Task: estimate the ML-DFT (r2SCAN) result for As4 Mn1 Ru6 (space group P6̄m2).
Answer: largest intraband plasma frequency 3.68 eV

Task: estimate the ML-DFT (r2SCAN) result for MgHf3N4 (space group C2/m).
Answer: largest intraband plasma frequency 6.30 eV